Predictions of a model fitted to DFT for materials that may not exist.

Task: estimate the ML-r²SCAN result for RbMgIrH6 (P3m1).
Answer: formation energy per atom -0.4 eV/atom

Task: estimate the ML-r²SCAN result for Sr6Ag2In (Immm).
Answer: formation energy per atom -0.2 eV/atom